# A fitted model's guesses for materials that may not exist

1. barium orthostannate [I4/mmm, #139], Gd replacing Ba: ML-DD-RSH-CAM (remark: further charges may be stable; 4f levels left out) transition level above valence band (+1/0) 5.6 eV
2. Tl(0001)/PtSe2 monolayer junction: ML-r2SCAN+rVV10 with HSE06 band edges (remark: this method failed a lab check) electron barrier 0.6 eV
3. NiRu4Ir7 [P-1]: ML-r2SCAN meta-GGA plasma frequency 5.0 eV
4. YSi2(10-10) [P6/mmm]/6H SiC(10-10): ML-r2SCAN+rVV10 with HSE06 band edges (remark: this method failed a lab check) electron barrier 1.4 eV
5. amorphous SiO2/HfO2 with an oxide layer of 75% Sc and 25% Ta: ML-r2SCAN meta-GGA (remark: a learned potential made the glass; this method failed a lab check; the HfO2 is largely crystalline) threshold shift -0.10 V
6. Hg0.625Mg0.375S/InP heterojunction (substrate: GaAs0.5625P0.4375(110)): ML-HSE06+SOC (remark: this method failed a lab check) hole barrier from the first layer into the second -0.8 eV
7. Sc3ZrMg2Hf2 [P-3m1, #164]: ML-r2SCAN meta-GGA energy of formation 0.0 eV/atom
8. BiCu2Li7Sb2 [C2, #5]: ML-r2SCAN+rVV10 shear modulus 31 GPa
9. VSi2 on top of c-BN(001): ML-r2SCAN with HSE06 band edges (remark: this method failed a lab check) electron barrier 3.0 eV
10. amorphous Hf65La31Al4 oxynitride with 41% N: ML-r2SCAN+rVV10 (remark: a learned potential made the glass) formation energy -2.9 eV/atom
11. ZnMgSiO4 (011) surface [Imma, #74]: ML-r2SCAN meta-GGA ionization energy 4.9 eV
12. Mo2Ta3B (131) surface [Cmcm, #63]: ML-r2SCAN meta-GGA work function 4.1 eV